Machine-learning estimates, not calculations

compound	functional	remark	W<sub>sep</sub> [J/m2]
film of Fm-3m RbBr (100) on C2/c ZnSiO<sub>3</sub> (110)	surrogate r2SCAN+rVV10	-	0.5
I4/m Nb5Se4(110) on P212121 Ag2GeO3(001)	surrogate r2SCAN+rVV10	this method failed a lab check: work of separation	1.4
film of Imm2 Cu<sub>2</sub>GeTe<sub>3</sub> (101) on Fm-3m BaF<sub>2</sub> (111)	surrogate r2SCAN+rVV10	this method failed a lab check: work of separation	0.3
C49-type TiSi<sub>2</sub> (111)–Ni (111) interface	surrogate r2SCAN+rVV10	this method has passed no lab check, and failed one on pairs that react	4